Estimated by a model fitted to DFT

wurtzite aluminium nitride, Ge replacing Al paired with interstitial vanadium / ML-estimated HSE / E_bind for Ge_Al (q = -1) + vanadium_i (q = 0) ⇌ (Ge_Al–vanadium_i) (q = -1) (positive = bound) 1.4 eV
monoclinic HfO2 (space group P21/c), Al on Hf's site next to a vacancy of Hf / estimated HSE / E_bind for Al_Hf (q = -1) + V_Hf (q = -4) ⇌ (Al_Hf–V_Hf) (q = -5) (positive = bound) -0.01 eV